Estimated by a model fitted to DFT

Calculations on a N_O substitution beside Be at an In site in bixbyite In2O3 in Ia-3 with ML-estimated HSE06 (remark: shallow levels aren't counted) yield a transition level below conduction band (+3/+2) of 1.38 eV.
With surrogate HSE06, we obtain for interstitial N next to interstitial Na in monoclinic HfO2 (remark: shallow levels aren't counted) a transition level below conduction band (0/-2) of 2.22 eV.